Machine-learning estimates, not calculations

monoclinic HfO2, Sc on Hf's site next to interstitial N; estimated HSE06 (remark: shallow levels aren't counted); location of ε(+1/0) above the valence band edge: 2.31 eV